Mg$_2$HgSe$_3$ (space group Cc), Fe$_{\mathrm{Mg}}$ defect
functional: ML-DD-RSH-CAM
remark: further charges may be stable
(+1/0) thermodynamic transition level above the valence band edge: 1.28 eV

LuCuSe$_2$ (space group C2/m), P$_{\mathrm{Se}}$ defect
functional: ML-r2SCAN with HSE06 band edges
remark: further charges may be stable
(+1/0) thermodynamic transition level above the valence band edge: 0.01 eV